compound; symmetry; functional; electronic contribution to the dielectric constant
Y3NbO7; P-1; ML-HSE06; 4.20